# Surrogate-model predictions for materials that may not exist (not first-principles results)

Calculations on AsCl₃ (2L) with ML-r2SCAN+rVV10 (remark: this method failed a lab check) yield a work of separation of 0.168 J/m^2.